A fitted model's guesses.

Compound & Symmetry & Functional & E_surf [J/m2] \\
\hline
Ti16O31 (011) & Amm2, orthorhombic & ML-r2SCAN+U & 0.92 \\